A fitted model's guesses for known or invented materials (not first-principles results)

According to ML-r2SCAN, CaLaSb (F-43m) (remark: without LO-TO splitting) has a highest optical phonon frequency at Γ of 150 cm⁻¹. According to ML-r2SCAN+rVV10, PdSrAuSi (R3m) has an ω_p of 5.61 eV. At the ML-r2SCAN+rVV10 level, a neutral missing O atom in dolomite-type BaSn(BO3)2 (O-rich) shows a defect formation energy of 5.35 eV. According to ML-r2SCAN+rVV10, the (100) surface of BiYN2 (Pna21) has an ionisation energy of 3.71 eV. At the ML-r2SCAN+rVV10 level, Co(10-10)/single-layer GaS shows an unrelaxed interfacial cleavage energy of 0.86 J/m2. According to ML-r2SCAN+rVV10 with HSE06 band edges, orthorhombic Ca2Ge(100) with a tetragonal MgF2(110) overlayer has a valence band offset (film relative to the substrate) of -7.25 eV. According to ML-r2SCAN, a (10-12) slab of CaSi3N2 (P6_3/mmc) has a surface energy σ of 1.21 J/m2. At the ML-r2SCAN level, a (110) slab of V2Te (Pbcn) shows an E_vac − E_F of 4.05 eV. According to ML-r2SCAN, sulfur in gold at 850 K has a free energy change per solute atom on segregation from the bulk to grain boundaries of -0.64 eV. At the ML-HSE06 level, a (001) slab of BiTcO5 (P-1) (from the bulk band edges) shows an ionisation energy of 8.53 eV. According to an ML model of a dielectric-dependent hybrid + spin-orbit coupling, the Sr0.5Pb0.5SnO3/SrGeO3 interface on BaZr0.5Ti0.5O3(001) (remark: this method failed a lab check) has a conduction band offset (second layer relative to the first layer) of -1.47 eV. According to ML-r2SCAN, a (100) slab of Pr6AlSb5O18 (Cmc2_1) (remark: 4f levels left out) has an ionisation energy of 5.21 eV. At the ML model of a dielectric-dependent hybrid + spin-orbit coupling level, the β-Al0.75In0.25GaO3/β-(Al0.25Ga0.75)2O3 interface on β-Al0.25Ga1.75O3(001) (remark: this method failed a lab check) shows a conduction band offset (second layer relative to the first layer) of -0.04 eV. At the ML-r2SCAN level, Mn4NiCoAlGe (Pm) shows a bulk modulus B of 112 GPa. According to ML-r2SCAN+rVV10, cubic NiAl(110) with a bcc Mo(110) overlayer (remark: this method failed a lab check) has an ideal work of separation of 4.36 J/m2. At the ML-HSE06 level, VTa(PO4)2(CO4) (Cc) shows a predicted bandgap energy of 3.05 eV. According to ML-r2SCAN+rVV10, InAlSnO4 (Pc) has an electron band mass of 0.73 m₀. According to ML-r2SCAN, Zr55Fe35Zn10 metallic glass (at.%) (remark: a learned potential made the glass; the modulus is about 15% above a fully relaxed glass's) has a Young's modulus of 76 GPa. According to ML-r2SCAN+rVV10 with HSE06 band edges, a Bi substitutional on Cd in HgCd3Te4 (P-43m) (in the growth that favours it most) (remark: further charges may be stable) has a formation energy with the Fermi level at midgap of 0.64 eV. At the ML-r2SCAN+rVV10 with HSE06 band edges level, cubic LaN(100) with a cubic Ar(100) overlayer shows a valence band offset (film relative to the substrate) of -7.23 eV. According to an ML model of the study of adsorption in HSE06 (starting from r2SCAN+rVV10's structures), a (0001) slab of Pd2GeSi3 (R-3m) has a HSE06 adsorption energy of S of -0.09 eV. At the ML-r2SCAN+rVV10 level, La7Zr3InN12 (R3m) shows a bulk modulus B of 144 GPa. At the ML-r2SCAN with HSE06 band edges level, a Pt2Ga3/Si(001) Schottky junction, with N segregated at the interface (remark: this method failed a lab check) shows a Φ_Bn of 0.70 eV. At the ML-r2SCAN+U level, Rb3Ga2NiO6 (C2/m) shows a predicted bandgap energy of 0.87 eV.